Machine-learning estimates, not calculations

## HfZrO4 (Pc), interstitial Hf next to interstitial Na, an ordered alloy
surrogate HSE06 results
remark: shallow levels aren't counted
thermodynamic charge transition level (+5/+3) from the valence band: 3.65 eV

## argutite (GeO2), S substituting for O beside Cd on the Ge site
ML-HSE06 results
remark: shallow levels aren't counted
transition level above valence band (+2/0): 1.49 eV

## zinc-blende ZnTe, O on Te's site next to interstitial C
ML-predicted HSE06 results
remark: shallow levels aren't counted
ε(+2/+1) referenced to the valence band edge: 0.36 eV

## In0.5Ga0.5As, with In and Ga in alternate (001) planes (the real alloy is mostly random), K on the Ga sublattice and the Mg_Ga substitutional defect on neighbouring sites
ML-estimated HSE06 results
remark: shallow levels aren't counted
transition level above valence band (-1/-2): 0.56 eV